Compound	Space group	Case	Functional	Remark	Result
amorphous Sb25Ga30Si5Te40	-	-	ML-r2SCAN+rVV10	a learned potential made the glass	Young's modulus 34 GPa
tetragonal Zn3P2(001) on cubic CsH(100)	-	-	ML-r2SCAN+rVV10 with HSE06 band edges	-	valence offset (film less substrate) 2.2 eV
Sc12Ni5Zn	Immm	-	ML-r²SCAN	-	shear modulus 29 GPa
Sc2Fe4O9	P6_3/mcm, no. 193	-	ML-HSE06 with spin-orbit coupling where it matters	-	mean electron mass 6 m_e
AgLiPuS3	Cmcm	-	ML-r2SCAN+rVV10	-	hole mass 1.6 m_e
Sr2CrRuO6	Cmc2_1, no. 36	Li_Sr center	ML-HSE	further charges may be stable	transition level above valence band (0/-1) 0.4 eV
Fe	Im-3m	dilute Ga solute	ML-r²SCAN	-	heat of solution from its element -0.4 eV
glassy Si0.53Ta0.35Hf0.12Ox	-	-	ML-r2SCAN+rVV10	a learned potential made the glass	Young's modulus 73 GPa
BaClF	P4/nmm, no. 129	La_Ba center	ML-DD-RSH-CAM	further charges may be stable	transition level above valence band (+1/0) 8.0 eV
Ca6TiGe2Ir3O18	C2/m, no. 12	-	ML-r²SCAN	-	plasma frequency 1.0 eV
InGaAg2Te2Se2	Pna2_1, no. 33	Ag and In on each other's sites, charge: 0	ML-r²SCAN	-	energy to exchange two nearby atoms 0.7 eV
Na2OF2	C2/m	neutral Na vacancy, Na-rich	ML-r²SCAN	-	defect formation energy 3.9 eV